β-Al1.25In0.5Ga0.25O3/β-In0.25Ga1.75O3 on β-Al0.75Ga1.25O3(001)
functional: an ML model of a dielectric-dependent hybrid + spin-orbit coupling
remark: this method failed a lab check
electron barrier from the first layer into the second: -0.57 eV